glassy Hf-Nb-Ti-O (cation ratio Hf:Nb:Ti = 54:23:23) was studied in ML-r²SCAN+rVV10 (remark: a learned potential made the glass), where its modulus of elasticity in tension equals 125 GPa.
glassy In-Ga-Ti-O (cation ratio In:Ga:Ti = 50:33:17) was studied in ML-r²SCAN+rVV10 (remark: a learned potential made the glass), where its modulus of elasticity in tension equals 111 GPa.
glassy Si-Ti-Mg-O (cation ratio Si:Ti:Mg = 55:23:22) was studied in ML-r²SCAN+rVV10 (remark: a learned potential made the glass), where its modulus of elasticity in tension equals 83 GPa.
amorphous Na74Ti14Si12 oxide was studied in ML-r²SCAN+rVV10 (remark: a learned potential made the glass), where its modulus of elasticity in tension equals 46.7 GPa.